Estimated by a model fitted to DFT

orthorhombic Ru₅Si₃(010)/tetragonal MgAs₄(101) stack by ML-r2SCAN+rVV10 (remark: this method failed a lab check: work of separation) -> work of separation W_sep 1.8 J/m^2
hexagonal TaSi₂(0001)/cubic PaN(111) stack by ML-r2SCAN+rVV10 -> work of separation W_sep 3.9 J/m^2
tetragonal Ta₂B(001)/cubic C(100) stack by ML-r2SCAN+rVV10 (remark: this method failed a lab check: work of separation) -> work of separation W_sep 6.5 J/m^2
Pnma SrSnO3(010) on I41/a BaWO4(001) by ML-r2SCAN+rVV10 -> work of separation W_sep 1.3 J/m^2
tetragonal MoSi₂(110)/rhombohedral Bi₂GeTe₄(0001) stack by ML-r2SCAN+rVV10 (remark: this method failed a lab check: work of separation) -> work of separation W_sep 1.4 J/m^2
hexagonal YSi₂(10-11)/hexagonal PtSb(10-11) stack by ML-r2SCAN+rVV10 -> work of separation W_sep 2.3 J/m^2
Cd(0001) on TiC(110) (rock salt structure) by ML-r2SCAN+rVV10 (remark: this method has passed no lab check, and failed one on pairs that react) -> work of separation W_sep 2.1 J/m^2
Fm-3m Al(111) on Pm-3m KZnF3(110) by ML-r2SCAN+rVV10 (remark: this method failed a lab check: work of separation) -> work of separation W_sep 0.7 J/m^2
cubic HfC(100)/rhombohedral KNdTe₂(10-14) stack by ML-r2SCAN+rVV10 (remark: this method failed a lab check: work of separation) -> work of separation W_sep 0.7 J/m^2
I4/mmm Gd2BiO2(101) on Pnma PdGe(011) by ML-r2SCAN+rVV10 -> work of separation W_sep 1.1 J/m^2
cubic Pd(111)/tetragonal ZrAl₃(001) stack by ML-r2SCAN+rVV10 -> work of separation W_sep 4.9 J/m^2
orthorhombic ZnSiN₂(010)/orthorhombic MgTi₂O₅(110) stack by ML-r2SCAN+rVV10 -> work of separation W_sep 2.1 J/m^2
orthorhombic Ni₂Si(101)/cubic VN(100) stack by ML-r2SCAN+rVV10 -> work of separation W_sep 2.1 J/m^2
tetragonal Nb₅Se₄(100)/rhombohedral BaTiO₃(11-20) stack by ML-r2SCAN+rVV10 (remark: this method failed a lab check: work of separation) -> work of separation W_sep 0.5 J/m^2
cubic CoSi₂(110)/cubic YPt₂(100) stack by ML-r2SCAN+rVV10 -> work of separation W_sep 3.5 J/m^2
tetragonal VNi₃(101)/rhombohedral RbNdSe₂(0001) stack by ML-r2SCAN+rVV10 (remark: this method failed a lab check: work of separation) -> work of separation W_sep 0.6 J/m^2
P21/c Pt5Se4(001) on P213 OsSi(110) by ML-r2SCAN+rVV10 (remark: this method failed a lab check: work of separation) -> work of separation W_sep 2.2 J/m^2
rhombohedral KBrO₃(11-20)/orthorhombic KAuO₂(010) stack by ML-r2SCAN+rVV10 -> work of separation W_sep 0.3 J/m^2
trigonal GeO₂(10-10)/hexagonal BaNiO₃(10-10) stack by ML-r2SCAN+rVV10 -> work of separation W_sep 1.6 J/m^2
tetragonal IrO₂(110)/hexagonal Sm(0001) stack by ML-r2SCAN+rVV10 -> work of separation W_sep 5.4 J/m^2
tetragonal NbPd₃(001)/rhombohedral PtCoO₂(0001) stack by ML-r2SCAN+rVV10 -> work of separation W_sep 6.5 J/m^2
cubic Cu₃Au(111)/orthorhombic CuSe₂(010) stack by ML-r2SCAN+rVV10 -> work of separation W_sep 1.2 J/m^2
Fm-3m Ca(100) on C2/m Ga4GeO8(20-1) by ML-r2SCAN+rVV10 (remark: this method failed a lab check: work of separation) -> work of separation W_sep 1.8 J/m^2
trigonal HfSe₂(0001)/monoclinic Cu₂SnS₃(010) stack by ML-r2SCAN+rVV10 -> work of separation W_sep 0.3 J/m^2